{"formula": "CuBS₂(101) covered by FeSe₂(010)", "xc": "ML-r²SCAN+rVV10 with HSE06 band edges", "valence offset (film less substrate) [eV]": 0.27}
{"formula": "amorphous As₄Sb₇Te₃₅Se₅₄", "xc": "ML-hybrid DFT (HSE06)", "remark": "a learned potential made the glass", "predicted gap without tail states [eV]": 1.42}
{"formula": "YNbO₄(010) grown on In₂Si₂O₇(110)", "xc": "ML-r²SCAN+rVV10", "remark": "this method failed a lab check", "work of separation [J/m²]": 1.33}
{"formula": "Nb₂AgS₁₀", "sg": "P2₁2₁2, No. 18", "xc": "ML-r²SCAN+rVV10", "formation energy [eV/atom]": -0.55}
{"formula": "BiOBr", "sg": "Pnma, No. 62", "case": "(100)-oriented surface", "xc": "ML-DFT (r2SCAN)", "ionization energy [eV]": 7.11}
{"formula": "Ba₄Bi₂O₉", "sg": "P1̄, No. 2", "xc": "ML-r²SCANh", "predicted band gap [eV]": 2.34}
{"formula": "amorphous Si₀.₅₃Mg₀.₄₇O₁.₀₅₇N₀.₃₁₆", "xc": "ML-DFT (r2SCAN)", "remark": "a learned potential made the glass", "static dielectric constant": 8.1}
{"formula": "amorphous Hf₀.₇₂Si₀.₂₈O₀.₈₃₉N₀.₇₇₄", "xc": "ML-r²SCAN+rVV10", "remark": "a learned potential made the glass", "Young's modulus [GPa]": 157}
{"formula": "Ti(0001) on a SrCl₂(111) substrate", "xc": "ML-r²SCAN+rVV10 with HSE06 band edges", "remark": "this method failed a lab check", "electron barrier [eV]": 1.42}
{"formula": "PtW/HfO₂ interface", "xc": "ML-DFT (r2SCAN)", "remark": "a learned potential made the glass; this method failed a lab check", "effective work function [eV]": 4.39}
{"formula": "amorphous Ta46Al42Zr12 oxide", "xc": "ML-r²SCAN+rVV10", "remark": "a learned potential made the glass", "Young's modulus [GPa]": 114}
{"formula": "Ti₂N(110)/Sb(0001) interface", "xc": "ML-r²SCAN+rVV10", "remark": "this method failed a lab check", "work of separation [J/m²]": 2.35}